Estimated by a model fitted to DFT

Task: estimate the ML-estimated r²SCAN+rVV10 result for F-43m GaAs(100) on P-43m Cu3NbS4(100).
Answer: work of separation 1 J/m²